Surrogate-model predictions for materials that may not exist (not first-principles results):

Fe7GeTa5 (Cmcm, no. 63)
functional: ML-DFT-r2SCAN
formation energy: -0.1 eV per atom

K2CdSiS4 (C2/c)
functional: ML-DFT-HSE06
estimated band gap: 3.6 eV

β-Ga2O3–β-Ga0.5Al1.5O3 heterointerface (substrate: β-Ga2O3(001))
functional: an ML model of a dielectric-dependent hybrid + SOC
remark: this method failed a lab check
hole barrier from the first layer into the second: 0.3 eV

glassy Ge35Te58Se7
functional: ML-DFT-r2SCAN
remark: a learned potential made the glass
static dielectric constant: 26

PtRu2Nb (P4/mmm, no. 123)
functional: ML-r2SCAN+rVV10, quasi-harmonic to first order
mean linear thermal expansion at 300 K by r2SCAN: 7 10⁻⁶/K

SmK2N2S7 (001) (C2, no. 5), from the bulk band edges
functional: ML-r2SCAN+rVV10
remark: 4f levels left out
ionization energy: 4.6 eV

GaInCaF6 (P-1, no. 2)
functional: ML-DFT-r2SCAN
electronic permittivity: 2.6

RbBrF6 (C2/m, no. 12)
functional: ML-DFT-r2SCAN
remark: without LO-TO splitting
highest zone-center phonon: 564 cm⁻¹

tetragonal MgSiAs2(110)/tetragonal La2O2Te(102)
functional: ML-r2SCAN+rVV10
remark: this method failed a lab check
work of separation: 0.7 J/m²

CuNaNO3 (P21/c, no. 14), H(i) defect
functional: ML-r2SCAN with HSE06 band edges
remark: further charges may be stable
transition level above valence band (+1/0): 1.2 eV

TiY4Si2O9F6 (Cmcm, no. 63)
functional: ML-DFT-HSE06
electronic permittivity: 2.9

rhombohedral RbIO3(11-20)/monoclinic TaS3(10-1)
functional: ML-r2SCAN+rVV10
remark: this method failed a lab check
work of separation: 0.3 J/m²